Surrogate-model predictions

{"formula": "Pm-3m SrHg(100) on P4/nmm AgLaOS(001)", "xc": "ML-predicted r2SCAN+rVV10", "remark": "this method failed a lab check: work of separation", "work of separation [J m⁻²]": 2.34}
{"formula": "tetragonal ZrO2(100) with a Ba2ZrS4(001) overlayer", "xc": "ML-predicted r2SCAN+rVV10", "work of separation [J m⁻²]": 0.68}
{"formula": "V5Si3(101) with a W2C(010) overlayer", "xc": "ML-predicted r2SCAN+rVV10", "work of separation [J m⁻²]": 5.8}
{"formula": "K(110) on Y2Si2O7(110) (thortveitite structure)", "xc": "ML-predicted r2SCAN+rVV10", "remark": "this method failed a lab check: a work of adhesion's change between two substrates", "work of separation [J m⁻²]": 0.53}
{"formula": "Rh(111) with a NiSb2(101) overlayer", "xc": "ML-predicted r2SCAN+rVV10", "work of separation [J m⁻²]": 2.75}
{"formula": "CuAu(101)/zabuyelite-type Li2CO3(001)", "xc": "ML-predicted r2SCAN+rVV10", "remark": "this method failed a lab check: a work of adhesion's change between two substrates", "work of separation [J m⁻²]": 0.49}
{"formula": "BaS(100) with a Cs2P3(111) overlayer", "xc": "ML-predicted r2SCAN+rVV10", "work of separation [J m⁻²]": 0.27}
{"formula": "YPd3(110) with an YB6(110) overlayer", "xc": "ML-predicted r2SCAN+rVV10", "work of separation [J m⁻²]": 4.52}
{"formula": "InSe(0001) (P-6m2) with a Mg3Sb2(10-11) overlayer", "xc": "ML-predicted r2SCAN+rVV10", "work of separation [J m⁻²]": 0.29}
{"formula": "TlI(001) with a Ta(110) overlayer", "xc": "ML-predicted r2SCAN+rVV10", "remark": "this method failed a lab check: work of separation", "work of separation [J m⁻²]": 1.27}
{"formula": "R-3 ZnPdF6(0001) on P42/mbc SeO2(100)", "xc": "ML-predicted r2SCAN+rVV10", "work of separation [J m⁻²]": 0.16}
{"formula": "Zr5Si3(10-10) with a ZrAl3(001) overlayer", "xc": "ML-predicted r2SCAN+rVV10", "work of separation [J m⁻²]": 3.36}
{"formula": "BaSe(100) with a ThS2(011) overlayer", "xc": "ML-predicted r2SCAN+rVV10", "work of separation [J m⁻²]": 0.54}
{"formula": "KI(100) with a Cr2AlC(0001) overlayer", "xc": "ML-predicted r2SCAN+rVV10", "remark": "this method failed a lab check: work of separation", "work of separation [J m⁻²]": 0.44}
{"formula": "Pt2Ge3(201) with a TmAu(100) overlayer", "xc": "ML-predicted r2SCAN+rVV10", "work of separation [J m⁻²]": 3.28}
{"formula": "In4Se3(010) with a PtGe2(010) overlayer", "xc": "ML-predicted r2SCAN+rVV10", "remark": "this method failed a lab check: work of separation", "work of separation [J m⁻²]": 0.59}